According to ML-r²SCAN, monoclinic barium scandium molybdenum oxide Ba₃Sc₂MoO₉ (C2/m, monoclinic) has an estimated gap slope with log volume of 0.41 eV. At the ML-r2SCAN+rVV10 and r2SCAN level, Sr6TeSe2S3 (C2/m) shows a mean longitudinal polar phonon of 28.8 meV. At the ML-r2SCAN + SOC level, orthorhombic rubidium barium bromide RbBaBr₃ (Cmc2₁, orthorhombic) shows a r2SCAN gap with the coupling of 4.79 eV. According to ML-r2SCAN+rVV10, YRh₂(111) covered by Mn₃Ga(112) has a contact potential of 1.00 eV. At the ML-r2SCAN+rVV10 shifted to the HSE06 gap level, hexagonal barium arsenide BaAs (P6̄2m, hexagonal) shows an onset of direct absorption at 10 per μm of 2.08 eV. At the ML-r²SCAN level, InGa16Ni7HgF7 (P63/mmc) shows a highest plasma frequency of 4.48 eV. At the ML-r²SCAN level, hexagonal lanthanum gallium germanide LaGaGe₃ (P6₃/mmc, hexagonal) shows a zero point energy of 25.0 meV/atom. According to ML-r²SCAN, tetragonal cesium potassium arsenide CsKAs (P4/mbm, tetragonal) has an elastic constant (C44) of 7.6 GPa.